Estimated by a model fitted to DFT

Fd-3m NdMg2(111) on Pmn21 WTe2(001) by ML-r2SCAN+rVV10 -> ideal work of separation (W_sep) 1.3 J m-2
Te₂O₅(10-1) [P2₁] on top of Mg₂Sn(111) [Fm-3m] by ML-r2SCAN+rVV10 -> ideal work of separation (W_sep) 2.4 J m-2